Neural-network predictions for real and hypothetical materials:

ML-r²SCAN gives a-Te₀.₆₇La₀.₁₇Al₀.₁₆Ox (remark: a learned potential made the glass) a static k value of 17.4.